Properties predicted by machine learning for materials that may not exist (not first-principles results)

[ML-r2SCAN+rVV10] monoclinic Li3PuRh2S6 (C2/m), point defect V_S⁰, S-rich: defect formation energy = 2.47 eV
[ML-r2SCAN+rVV10] tetragonal InMg2NaTe4 (I-42m), point defect V_Te⁰, Te-rich: defect formation energy = 2.65 eV
[ML-r2SCAN] monoclinic NiP3Sc6Se2 (C2/m), point defect V_Sc⁰, Sc-rich: defect formation energy = 3.09 eV
[ML-r2SCAN] trigonal AlO6TeY (P312), point defect V_Y⁰, Y-rich: defect formation energy = 16.14 eV